# Surrogate-model predictions for possibly hypothetical materials (not calculations)

Compound & Symmetry & Theory & Result \\
\hline
CdZnSi2As4 & I-42m & ML-r2SCAN+rVV10 & mean linear thermal expansion at 300 K 6.1 ppm/K \\
TeN & P6̄2m & ML-DFT-r2SCAN & mean linear thermal expansion at 300 K 22.4 ppm/K \\
Zr3W2B3N2 & Fmm2 & ML-r2SCAN, quasi-harmonic to first order & mean linear thermal expansion at 300 K by r2SCAN 5.5 10⁻⁶/K \\
Ca₂Y₂ThTc₂O₁₁ & P2₁3 & ML-DFT-r2SCAN & mean linear thermal expansion at 300 K 7.5 ppm/K \\
MgZn4S5 & Cmc21 & ML-DFT-r2SCAN & mean linear thermal expansion at 300 K 6.6 ppm/K \\
ScTi3N5 & Cmcm & ML-DFT-r2SCAN & mean linear thermal expansion at 300 K 8.7 ppm/K \\
Fe₇Al & Im3̄m & ML-r2SCAN, quasi-harmonic to first order & mean linear thermal expansion at 300 K by r2SCAN 11.2 10⁻⁶/K \\
TaRh7 & Im-3m & ML-DFT-r2SCAN & mean linear thermal expansion at 300 K 8.2 ppm/K \\
Be2Cd3Co10S20 & Fd-3m & ML-r2SCAN, quasi-harmonic to first order & mean linear thermal expansion at 300 K by r2SCAN 7.7 10⁻⁶/K \\
Sr₃Si₂P₄ & C2/c & ML-r2SCAN+rVV10, quasi-harmonic to first order & mean linear thermal expansion at 300 K by r2SCAN 10.5 10⁻⁶/K \\
Li₄ZnAl₂ & R3̄m & ML-r2SCAN, quasi-harmonic to first order & mean linear thermal expansion at 300 K by r2SCAN 28.9 10⁻⁶/K \\
Na₆Hf₃GeO₁₁ & P2₁ & ML-DFT-r2SCAN & mean linear thermal expansion at 300 K 13.5 ppm/K \\
K₂Pu₂O₇ & P2₁2₁2₁ & ML-r2SCAN, quasi-harmonic to first order & mean linear thermal expansion at 300 K by r2SCAN 13.6 10⁻⁶/K \\
FeCuPdRh2 & Pm & ML-r2SCAN, quasi-harmonic to first order & mean linear thermal expansion at 300 K by r2SCAN 11.1 10⁻⁶/K \\
La₂Pd₄CuSi₃ & P4̄m2 & ML-DFT-r2SCAN & mean linear thermal expansion at 300 K 12.0 ppm/K \\
NaTaO₂ & P6₃/mmc & ML-r2SCAN+rVV10, quasi-harmonic to first order & mean linear thermal expansion at 300 K by r2SCAN 8.5 10⁻⁶/K \\
Fe₂TeS₂ & I4₁md & ML-r2SCAN+rVV10 & mean linear thermal expansion at 300 K 9.7 ppm/K \\
Mn₃S & P4₂/nbc & ML-DFT-r2SCAN & mean linear thermal expansion at 300 K 19.7 ppm/K \\
CaCuO₂ & Cmcm & ML-DFT-r2SCAN & mean linear thermal expansion at 300 K 12.0 ppm/K \\
Sn₃Ge₂ & R3̄m & ML-r2SCAN, quasi-harmonic to first order & mean linear thermal expansion at 300 K by r2SCAN 10.3 10⁻⁶/K \\
Sn₄Ge₄Pd & P6₂22 & ML-r2SCAN, quasi-harmonic to first order & mean linear thermal expansion at 300 K by r2SCAN 12.6 10⁻⁶/K \\
CaYBiSe₄ & P2/m & ML-r2SCAN, quasi-harmonic to first order & mean linear thermal expansion at 300 K by r2SCAN 12.3 10⁻⁶/K \\
InZn₂GaS₄ & I4̄2m & ML-r2SCAN, quasi-harmonic to first order & mean linear thermal expansion at 300 K by r2SCAN 9.6 10⁻⁶/K \\
SrNi₄C₂ & Cmmm & ML-DFT-r2SCAN & mean linear thermal expansion at 300 K 10.5 ppm/K \\